Rough figures, taken from calculations and perturbed at random.

Question: For a F_i-La_Hf pair in baddeleyite-type HfO2 (remark: the host may rearrange around La_Hf–F_i(0); the host may rearrange around F_i(0); F_i can rearrange into a lower defect), what is the pair binding energy for neutral pair from neutral constituents (energy released on pairing) in approximate HSE06? Answer: about 2.4 eV.
In approximate HSE06, the pair binding energy for neutral pair from neutral constituents (energy released on pairing) associated with a H_i-La_Hf pair in monoclinic HfO2 (P2_1/c) is about 5.2 eV.
In the approximate HSE06 description of a F_S-F_S pair in molybdenite (MoS2) (P6_3/mmc), the pair binding energy for neutral pair from neutral constituents (energy released on pairing) is about 0.84 eV.
If approximate HSE06 is used for a Si_Al-N_O pair in rhombohedral perovskite AlLaO3, the resulting pair binding energy for neutral pair from neutral constituents (energy released on pairing) is 3.82 eV.
Method: approximate HSE06; property: pair binding energy for neutral pair from neutral constituents (energy released on pairing); structure: a Ti_In-C_O pair in bixbyite In2O3 (Ia-3); value: 0.9 eV.
The pair binding energy for neutral pair from neutral constituents (energy released on pairing) for C on As's site next to Si on As's site in cubic BAs (F-43m), according to approximate HSE06, is -0.82 eV.
If approximate HSE06 is used for a Vac_Zn-Vac_Se pair in ZnSe, the resulting pair binding energy for neutral pair from neutral constituents (energy released on pairing) is about 3.7 eV.
The approximate HSE06 number for the pair binding energy for neutral pair from neutral constituents (energy released on pairing) of a vacancy of Si next to interstitial O in diamond cubic Si (Fd-3m) is 1.6 eV.
Q: What is the approximate HSE06 pair binding energy for neutral pair from neutral constituents (energy released on pairing) for a Sn_In-C_P pair in InP? A: 2.02 eV.
The pair binding energy for neutral pair from neutral constituents (energy released on pairing) that approximate HSE06 assigns to Ga on Mg's site next to Na on Mg's site in MgO (Fm-3m) is about 6.1 eV.
If approximate HSE06 is used for a Sn_Hf-Sn_Hf pair in baddeleyite-type HfO2, the resulting pair binding energy for neutral pair from neutral constituents (energy released on pairing) is -0.31 eV.
The entry for a N_Si-B_Si pair in Si records the approximate HSE06 pair binding energy for neutral pair from neutral constituents (energy released on pairing) as about 0.4 eV.
For an O_C-Al_Si pair in 4H-SiC, the pair binding energy for neutral pair from neutral constituents (energy released on pairing) expected from approximate HSE06 is 3.56 eV.
For reference, the approximate HSE06 pair binding energy for neutral pair from neutral constituents (energy released on pairing) for Hf on Ga's site next to Si on Ga's site in beta-Ga2O3 (C2/m) is 0.0 eV.
Property: pair binding energy for neutral pair from neutral constituents (energy released on pairing); system: a Zr_Al-Ti_Al pair in α-Al2O3; approximate HSE06 value: 1.21 eV.
What does approximate HSE06 give for the pair binding energy for neutral pair from neutral constituents (energy released on pairing) of a H_i-Y_Al pair in AlN? about 0.33 eV.
For a Vac_Mo-Nb_Mo pair in 2H-MoS2 (P6_3/mmc), we find the approximate HSE06 pair binding energy for neutral pair from neutral constituents (energy released on pairing) to be 0.73 eV.
Going by approximate HSE06, the pair binding energy for neutral pair from neutral constituents (energy released on pairing) for a Zr_Hf-S_O pair in baddeleyite-type HfO2 should be 0.5 eV.
